Learned estimates of DFT results for possibly hypothetical materials (not calculations)

We ran ML-r2SCAN+U on KCrUSe₆ (P2₁/c, monoclinic) and found that its formation energy per atom is -1.03 eV atom⁻¹. We ran ML-DFT (r2SCAN) on SrCuSi₂ (Cmcm, orthorhombic) and found that its formation energy per atom is -0.37 eV atom⁻¹. We ran ML-r2SCAN+rVV10 on Ba3Sr9U4O24 (P4cc) and found that its formation energy per atom is -3.35 eV atom⁻¹. When AgW₆S₈ (R-3, rhombohedral) is calculated with ML-DFT (r2SCAN), the formation energy per atom is -0.59 eV atom⁻¹.